Surrogate-model predictions

{"formula": "zinc-blende ZnTe", "case": "F(i)^+1", "xc": "ML-HSE06", "energy barrier for diffusion (excluding formation) [eV]": 1.18}
{"formula": "β-Si3N4", "case": "nearest-neighbor pair of a Mn_i interstitial and a Si_N substitution", "xc": "surrogate HSE06", "remark": "shallow levels aren't counted", "position of the +1/0 level above the VBM [eV]": 2.75}
{"formula": "HfZrO4", "sg": "Pc", "case": "Mg on Hf's site next to Ti on Zr's site, an ordered alloy", "xc": "estimated HSE06", "reaction energy gain for Mg_Hf(-2) + Ti_Zr(-1) → Mg_Hf–Ti_Zr(-3) [eV]": -0.21}
{"formula": "zinc-blende GaAs", "sg": "F-43m", "case": "Y on Ga's site next to interstitial Cu", "xc": "surrogate HSE06", "binding energy with the Fermi level at the conduction band's bottom [eV]": 0.23}